Rough figures, taken from calculations and perturbed at random

β-Ga2O3, (Ca(Ga)–Li(Ga)) defect complex
functional: approximate hybrid DFT (HSE06)
remark: the host may rearrange around Ca_Ga–Li_Ga(+1)
binding energy (positive if they attract) (Ca_Ga(0) + Li_Ga(+1) → Ca_Ga–Li_Ga(+1)): 1.47 eV

CuAu-I ordered InGaAs2 in P-4m2, Si on In's site next to a vacancy of In, an ordered alloy
functional: approximate hybrid DFT (HSE06)
remark: v_In can rearrange into a lower defect
binding energy (positive if they attract) (Si_In(+1) + v_In(-2) → Si_In–v_In(-1)): -0.02 eV

4H-SiC in P63mc, B on Si's site next to interstitial H
functional: approximate hybrid DFT (HSE06)
binding energy (positive if they attract) (B_Si(-1) + H_i(+1) → B_Si–H_i(0)): 2.27 eV

monoclinic HfO2 in P2_1/c, no. 14, (In(Hf)–Ti(Hf)) defect complex
functional: approximate hybrid DFT (HSE06)
binding energy (positive if they attract) (between neutral defects): -0.43 eV

monoclinic ZrO2 in P2_1/c, no. 14, (Hf(Zr)–O(i)) defect complex
functional: approximate hybrid DFT (HSE06)
transition level above valence band (0/-2): 2.03 eV

h-BN in P63/mmc, vacancy of B next to interstitial H
functional: approximate hybrid DFT (HSE06)
transition level above valence band (0/-1): 1.99 eV

molybdenite (MoS2) in P6_3/mmc, no. 194, (C(S)–W(Mo)) defect complex
functional: approximate hybrid DFT (HSE06)
transition level above valence band (0/-1): 0.22 eV

zinc-blende GaAs in F-43m, O on As's site next to Si on Ga's site
functional: approximate hybrid DFT (HSE06)
binding energy (positive if they attract) (between neutral defects): 1.22 eV

β-Si3N4 in P6_3/m, no. 176, (Al(Si)–C(Si)) defect complex
functional: approximate hybrid DFT (HSE06)
transition level below conduction band (0/-1): 4.97 eV

ZrSiO4 in I4_1/amd, no. 141, (F(O)–La(Zr)) defect complex
functional: approximate hybrid DFT (HSE06)
remark: F_O–La_Zr(-2) has rearranged away from the named sites; the host may rearrange around F_O–La_Zr(-2); the host may rearrange around F_O(-1)
binding energy (positive if they attract) (F_O(-1) + La_Zr(-1) → F_O–La_Zr(-2)): 0.41 eV

ordered Hf0.5Zr0.5O2 in Pc, no. 7, (Sr(Hf)–Sr(Hf)) defect complex, an ordered alloy
functional: approximate hybrid DFT (HSE06)
remark: the host may rearrange around Sr_Hf–Sr_Hf(+1); a lower state of Sr_Hf–Sr_Hf(+1) may be missing; the host may rearrange around Sr_Hf(+2)
binding energy (positive if they attract) (Fermi level at the host's own trapped hole's level): -0.41 eV

Si, N(Si) defect
functional: approximate hybrid DFT (HSE06)
transition level above valence band (0/-1): 0.76 eV